Estimated by a model fitted to DFT

crystal, symmetry, system, theory, migration barrier [eV]
tetragonal strontium titanium oxide, -, "diffusion of interstitial zinc, charge state +3", ML-estimated r²SCAN, 1.41
diamond-cubic carbon, -, "diffusion of interstitial strontium, charge state +2", ML-estimated HSE, 2.79
tetragonal zirconium oxide, -, "vacancy-assisted diffusion of substitutional tantalum on zirconium sites, charge state -3", surrogate r²SCAN, 3.41
4H-carborundum, -, "diffusion of interstitial vanadium, charge state +2", ML-HSE, 3.14
zinc-blende boron monoarsenide, -, "diffusion of interstitial antimony, charge state -1", ML-predicted HSE, 1.59
zinc-blende indium(III) phosphide, -, "vacancy-assisted diffusion of substitutional chlorine on phosphorus sites, charge state -1", ML-predicted HSE, 2.29
zinc-blende ZnTe, -, "vacancy-assisted diffusion of substitutional boron on zinc sites, charge state -1", ML-r²SCAN, 1.82
rhombohedral lanthanum aluminum oxide, -, "diffusion of interstitial gold, charge state +1", surrogate HSE, 1.11
zinc-blende aluminium arsenide, -, "diffusion of interstitial zirconium, charge state +4", estimated HSE, 2.2
CdTe, F-43m, "Si migration by the interstitial mechanism, zinc-blende, charge +2", ML-predicted HSE, 0.89
bulk 2H-tungsten(IV) selenide, -, "diffusion of interstitial antimony, charge state +1", estimated r²SCAN, 1.15
monoclinic hafnium dioxide, -, "vacancy-assisted diffusion of substitutional boron on hafnium sites, charge state -5", estimated r²SCAN, 2.34
tetragonal stannous oxide, -, "diffusion of interstitial manganese, charge state 0", ML-predicted r²SCAN, 0.61
zinc-blende ZnSe, -, "diffusion of interstitial molybdenum, charge state +1", ML-predicted r²SCAN, 0.89
rutile germanium oxide, -, "diffusion of interstitial niobium, charge state +5", estimated r²SCAN, 1.29
BeO, P63mc, "In migration by the interstitial mechanism, wurtzite, charge +3", ML-predicted r²SCAN, 1.8
hcp ruthenium metal, -, vacancy-assisted diffusion of substitutional aluminum on ruthenium sites, ML-r²SCAN, 2.07
rock-salt magnesia, -, "diffusion of interstitial cobalt, charge state +2", ML-predicted HSE, 0.6
wurtzite aluminium nitride, -, "diffusion of interstitial germanium, charge state +2", ML-predicted r²SCAN, 1.05
orthorhombic yttrium trifluoride, -, "diffusion of interstitial platinum, charge state +2", estimated r²SCAN, 1.98
anatase titania, -, "diffusion of interstitial chlorine, charge state +3", ML-estimated r²SCAN, 1.42
diamond-cubic germanium, -, "vacancy-assisted diffusion of substitutional chromium on germanium sites, charge state -1", ML-predicted HSE, 1.03
bixbyite scandium(III) oxide, -, "diffusion of interstitial manganese, charge state +3", estimated r²SCAN, 1.31
β-gallia, -, "diffusion of interstitial helium, charge state 0", ML-predicted r²SCAN, 0.52
bcc molybdenum, -, vacancy-assisted diffusion of substitutional arsenic on molybdenum sites, surrogate r²SCAN, 1.56
ordered zinc-blende InGaAs₂, -, "diffusion of interstitial cobalt, charge state 0", ML-estimated r²SCAN, 0.32
fluorite-type calcium difluoride, -, "diffusion of interstitial bromine, charge state -1", surrogate r²SCAN, 0.87
diamond-cubic elemental silicon, -, "diffusion of interstitial cobalt, charge state +3", ML-estimated r²SCAN, 0.96
α-quartz silicon dioxide, -, "diffusion of interstitial zinc, charge state +1", ML-estimated r²SCAN, 0.08
corundum aluminium oxide, -, "diffusion of interstitial tungsten, charge state +1", surrogate r²SCAN, 2.7
In2O3, Ia-3, "N migration by the interstitial mechanism, bixbyite, charge +1", estimated r²SCAN, 1.69
β-trisilicon tetranitride, -, "diffusion of interstitial carbon, charge state -2", ML-predicted HSE, 1.07